Output of a DFT surrogate (not simulated directly):

* Ag3Co(CN)6 in P-31m: ML-HSE06 high-frequency dielectric constant 2.99
* Al3 Cs4 H16 K2 Li1 in Fm-3m, #225: ML-r2SCAN effective mass of electrons 0.51 mₑ
* BeAs2O6 in P-31m: ML-r2SCAN heat of formation -1.59 eV per atom
* GaAs0.5P0.5/In0.1875Al0.8125P interface, (001) orientation, at the in-plane lattice constant of InP: ML-HSE06 with spin–orbit coupling (remark: this method failed a lab check) VBO (GaAs0.5P0.5 relative to In0.1875Al0.8125P) 0.64 eV
* Al3 Co2 Fe5 Si12 in I4/mcm, #140, single Si ↔ Co site swap, charge: 0: ML-r2SCAN close anti-site pair energy 2.12 eV
* NSbSe in P213: ML-DD-r2SCANH with spin-orbit coupling estimated E_gap 1.65 eV
* hexagonal AlN(11-20)/tetragonal PbTiO3(100) heterointerface: ML-r2SCAN+rVV10 with HSE06 band edges VBO (AlN relative to PbTiO3) 0.07 eV
* Te in Pt at 600 K: ML-r2SCAN free energy of solute segregation to grain boundaries -0.75 eV
* Hf1 O16 P3 Sc3 Si1 in P-4m2, #115: ML-r2SCAN estimated E_gap 4.74 eV
* Mn1 O7 V2 in P2_1/c, #14: ML-r2SCAN+U hole effective mass 11.9 mₑ
* Ga2 K1 O16 Rb1 Sb4 Zn2 in P1, #1: ML-PBEsol estimated E_gap 1.70 eV
* Cu3Au(111) on SrO(001) (rock salt structure): ML-r2SCAN+rVV10 (remark: this method failed a lab check) work of interfacial separation per unit area 0.88 J/m^2